Estimated by a model fitted to DFT

| formula | case | functional | remark | (0/-1) level measured from the valence band maximum [eV] |
|---|---|---|---|---|
| α-Al2O3 | single B atom replacing Al and a single Be atom replacing Al on neighbouring sites | ML-estimated HSE06 | shallow levels aren't counted | 1.71 |